Machine-learning estimates for known or invented materials:

Ba3Np2O7 (I4/mmm, no. 139), V_Ba defect
functional: ML-DD-RSH-CAM
remark: further charges may be stable
acceptor ionization energy (−/0): 1.15 eV

BaLa2Te4 (I-42d), Zr on La's site
functional: ML-r2SCAN with HSE06 band edges
remark: further charges may be stable
acceptor ionization energy (−/0): 1.73 eV

As2Se3 (P2_1/c, no. 14), vanadium replacing arsenic
functional: ML-hybrid DFT (HSE06)
remark: further charges may be stable
acceptor ionization energy (−/0): 1.31 eV

Ag2ZnSiTe4 (Pc, no. 7), Ag_Zn defect
functional: ML-DD-RSH-CAM
remark: further charges may be stable
acceptor ionization energy (−/0): 0.06 eV

AgZn3InS5 (P1, no. 1), N_S defect
functional: ML-r2SCAN with HSE06 band edges
remark: further charges may be stable
acceptor ionization energy (−/0): 0.36 eV

Tl3SiTe3 (P-1, no. 2), N_Te defect
functional: ML-r2SCAN+rVV10 with HSE06 band edges
remark: further charges may be stable
acceptor ionization energy (−/0): 0.09 eV

BeO (P6_3mc, no. 186), Ru_Be defect
functional: ML-r2SCAN with HSE06 band edges
remark: further charges may be stable
acceptor ionization energy (−/0): 6.72 eV

ZrSe2 (P-3m1, no. 164), Mn_Zr defect
functional: ML-hybrid DFT (HSE06)
remark: further charges may be stable
acceptor ionization energy (−/0): 0.25 eV

SrYBO4 (P2_1/m, no. 11), Sn_B defect
functional: ML-hybrid DFT (HSE06)
remark: further charges may be stable
acceptor ionization energy (−/0): 3.62 eV

LiAuF4 (C2/c, no. 15), O_F defect
functional: ML-r2SCAN with HSE06 band edges
remark: further charges may be stable
acceptor ionization energy (−/0): 3.71 eV

Zn3Te2Se (Cc, no. 9), N_Te defect
functional: ML-hybrid DFT (HSE06)
remark: further charges may be stable
acceptor ionization energy (−/0): 0.04 eV

MgIn2SnAs4 (I-42m, no. 121), Ge_As defect
functional: ML-r2SCAN+rVV10 with HSE06 band edges
remark: further charges may be stable
acceptor ionization energy (−/0): 0.31 eV

HfGeO4 (P-1, no. 2), Fe_Hf defect
functional: ML-r2SCAN with HSE06 band edges
remark: further charges may be stable
acceptor ionization energy (−/0): 1.52 eV

GeSi3 (P-4m2, no. 115), Al_Ge defect
functional: ML-r2SCAN with HSE06 band edges
remark: further charges may be stable
acceptor ionization energy (−/0): 0.02 eV

CaAl2Te4 (P4/nbm, no. 125), Mn_Al defect
functional: ML-hybrid DFT (HSE06)
remark: further charges may be stable
acceptor ionization energy (−/0): 0.30 eV

Li15Ca7IBr28 (Cm, no. 8), Br_i defect
functional: ML-hybrid DFT (HSE06)
remark: further charges may be stable
acceptor ionization energy (−/0): 1.97 eV